Surrogate-model predictions

At the ML-estimated HSE06 level, the Ti_Al-H_i complex in cubic AlAs shows a binding energy (attraction positive) for Ti_Al(+1) + H_i(-1) → Ti_Al–H_i(0) of 0.94 eV.